Rough figures, taken from calculations and perturbed at random

* baddeleyite-type HfO₂, In on the Hf site neighboring Ta on the Hf site (InHf–TaHf): approximate HSE06 transition level above valence band (-1/-2) 5.69 eV